Estimated by a model fitted to DFT

ML-HSE06 gives a vacancy left by a missing N atom paired with La on the Ga sublattice at nearest-neighbour distance in wurtzite GaN in P63mc a reaction energy gain for La_Ga(0) + v_N(0) → La_Ga–v_N(0) of 1.31 eV.

estimated HSE06 gives the Na_Ga-S_Sb pair in zinc-blende GaSb a binding energy (Fermi level at the valence band's top) of 1.14 eV.

estimated HSE06 predicts that the In vacancy and a single Ge atom replacing Zn on neighbouring sites in crystalline InGaZnO4, with Ga and Zn ordered in rows has a pair binding energy at total charge 0 of 1.56 eV.

ML-predicted HSE06 gives a single Zr atom replacing Cu and substitutional In on the Cu site on neighbouring sites in Cu2O in Pn-3m a binding energy (positive if they attract) (In_Cu(0) + Zr_Cu(+1) → In_Cu–Zr_Cu(+1)) of 0.22 eV.

ML-predicted r2SCAN gives the +2 state of Se_O + V_O complex in anatase TiO2 a migration barrier of 2.15 eV.

ML-HSE06 gives a F_As substitution next to interstitial N in zinc-blende BAs a charge-neutral pair binding energy of 2.96 eV.

ML-estimated HSE06 predicts that a C_Al substitution paired with a Sc_Al substitution in w-AlN has a stabilization energy of the pair in C_Al(+1) + Sc_Al(0) → C_Al–Sc_Al(+1) of 0.29 eV.

ML-predicted HSE06 predicts that a complex of K substituting for Sn and the Mn interstitial at nearest-neighbour separation in romarchite (SnO) (remark: shallow levels aren't counted) has a +2/+1 transition level relative to the CBM (downward) of 0.16 eV.